Compound	Space group	Case	Method	Result
MgMoV5O12	P1	-	ML-r2SCAN+U shifted to the HSE06 gap	energy at which direct absorption first reaches 10 per micrometre 1.78 eV
Bi₂O₅Ti	Pnma	temp. 300 K	ML-r2SCAN meta-GGA	phonon thermal diffusivity 0.72 mm²/s
cubic lithium(100)/cubic copper(111) junction, coincidence cell 3	-	-	ML-r2SCAN+rVV10	contact potential -1.88 eV
Sr2Ir2Ag	Immm	-	ML-r2SCAN meta-GGA	Im ε_inter at ħω = 0.5 eV 15.2
AuInZr	P-62m	-	ML-r2SCAN meta-GGA	perceptual lightness L* 78.0
Hf6RhSn2	P-62m	-	ML-r2SCAN meta-GGA	single-crystal elastic constant C44 84.5 GPa
CuGeSn₂Sr	I4mm	-	ML-r2SCAN meta-GGA	ρλ 22.4 ×10⁻¹⁶ Ω m²
ScSi₃Y₃	C2/m	-	ML-r2SCAN meta-GGA	volume per atom 22.4 A^3/atom
Sr3La3Al4	Amm2	-	ML-r2SCAN meta-GGA	density of states at the Fermi level with spin-orbit coupling 0.84 per eV per atom
AuO₆SbSn	P312	-	ML-r2SCAN meta-GGA	vibrational free energy F_vib at T = 50 K 68.3 meV/atom
Ni₃Sc₃Zn	Cmcm	-	ML-r2SCAN meta-GGA	ħω_p,min 2.28 eV
CoSnBr7	P-43n	-	ML-r2SCAN+U+rVV10	FM stabilisation energy against the most favourable competing order -3 meV per magnetic atom